Learned estimates of DFT results for real and hypothetical materials (not first-principles results).

YSi(010)/Pd(111) interface; ML-r2SCAN+rVV10 (remark: this method failed a lab check); work of separation (WoS) 3.68 J/m^2
Zn3V7Si5O20 (space group C2/m), (20-1) surface; ML-r2SCAN+U; IP 3.85 eV
Mg₃Ti₅ (space group #123); ML-r2SCAN; plasma frequency ωp 2.67 eV
amorphous Co₆₀P₁₇Fe₁₂Ta₁₁; ML-r2SCAN (remark: a learned potential made the glass; the modulus is about 15% above a fully relaxed glass's); Young's modulus (Y) 170 GPa
BaLaZn₄Cu₅Pd₅ (space group #71); ML-r2SCAN; predicted electronic band gap 0.00 eV
film of Fm-3m HfN(100) on Fd-3m Si(110); ML-r2SCAN+rVV10 with HSE06 band edges (remark: this method failed a lab check); electron Schottky barrier 0.91 eV
Sr₂Ga₆Cu₉Pd₅Pt₄ (space group #140); ML-r2SCAN; electron-phonon resistivity at 300 K 19.1 uOhm cm
Cmc21 BaZnF4(010) on Fm-3m MgS(100); ML-r2SCAN+rVV10 with HSE06 band edges; hole barrier from BaZnF₄ into MgS -4.31 eV